Every entry in this file is a machine-learned estimate of what the listed functional would return, not a calculated or measured result. Some random noise has been added.

Evaluating the binding energy of the complex (neutral defects, > 0 is attractive) for a vacancy of Ca next to interstitial Cu in CaF2 (Fm-3m) with ML-estimated HSE06 hybrid DFT gives 8.7 eV.
In the ML-estimated r2SCAN meta-GGA description of NbNi$_3$ on Si (111) with the Te_Si substitutional defect at the interface (remark: an idealized interface), the interfacial dopant segregation energy is about -1.23 eV.
For a system consisting of the Na/Ge (110) interface with one scandium atom in an interstitial position (remark: an idealized interface), the ML-estimated r2SCAN meta-GGA segregation energy (final minus initial energy as the dopant leaves the semiconductor interior for the best interface site) is about -2.5 eV.
With exchange and correlation described by ML-estimated r²SCAN+rVV10, the relaxed film-substrate work of separation for Ni$_2$Si (210) covered first with sulfur at a dose of 1.3e15 cm^-2 and then with Fe (110) (remark: this method has passed no lab check, and failed one on pairs that react) is about 1.06 J m⁻².
System: the Mo (110)-on-rutile-structured SiO$_2$ (100) interface carrying 12.0 atoms/nm² of fluorine (remark: this method failed a lab check: a work of adhesion's change between two substrates); functional: ML-estimated r²SCAN+rVV10; work of separation: about 0.54 J m⁻².
For the Cu-Ni pair (Cuᵢ–Niᵢ) in zinc-blende Si₀.₅Ge₀.₅ (alloy in an ordered configuration), the binding energy (positive if they attract) (between neutral defects) expected from ML-estimated HSE06 hybrid DFT is about 0.6 eV.
The ML-estimated r2SCAN meta-GGA prediction for the segregation energy (negative when the best interface site is more stable than a site inside the semiconductor) of an interface between PdGa$_5$ and Si (110) containing a substitutional phosphorus atom (remark: an idealized interface) is -1.1 eV.
Note that the ML-estimated HSE06 hybrid DFT association energy (neutral defects, positive if bound) for a nearest-neighbor Cr_Si–In_Ge pair in zinc-blende SiGe (ordered mixed crystal) is about -0.2 eV.
What does ML-estimated r2SCAN meta-GGA give for the segregation energy (energy change on moving the dopant from inside the semiconductor to its most stable interface site) of manganese at an interstitial site located at the Si (110)/Mo$_3$Ge boundary (remark: an idealized interface)? -2.7 eV.
In the ML-estimated r2SCAN meta-GGA description of an interstitial silver atom at the interface between YSi and SiGe (110) (remark: an idealized interface), the segregation energy per dopant atom is -1.1 eV.
With ML-estimated r²SCAN+rVV10, the interfacial work of separation for the Mg (0001)/YOF (0001) boundary decorated with boron at an areal density of 10.4 nm^-2 (remark: this method failed a lab check: a work of adhesion's change between two substrates) is 0.99 J m⁻².
For a single selenium atom replacing Si at the junction of Sr$_5$Ge$_3$ and Si (110) (remark: an idealized interface), the segregation energy expected from ML-estimated r2SCAN meta-GGA is -2.8 eV.
We consider a vacancy of O next to Si on O's site in rutile TiO2 (P42/mnm), for which the ML-estimated HSE06 hybrid DFT binding energy (positive if they attract) (between neutral defects) is -0.4 eV.
The value we adopt for the ML-estimated r2SCAN meta-GGA relaxed work of separation (cost per unit area of detaching the film, with the impurity on the more favourable face) of the Cu (111)/Sr-terminated SrZrO$_3$ (101) interface with 8.9e14 atoms/cm² of silicon (remark: not checked against measurements) is 1.20 J m⁻².
